Machine-learning estimates, not calculations

* MgO (space group Fm-3m), interstitial manganese diffusion, rock-salt, charge +3: ML-predicted r2SCAN energy barrier for diffusion (excluding formation) 0.99 eV